{"formula": "bilayer of Nb2PdS6", "xc": "ML-r2SCAN+rVV10", "remark": "this method failed a lab check", "work of separation [J/m²]": 0.350}
{"formula": "Mn2AuTh", "sg": "Cmcm, No. 63", "case": "(010) facet", "xc": "ML-DFT (r2SCAN)", "surface energy [J/m2]": 1.35}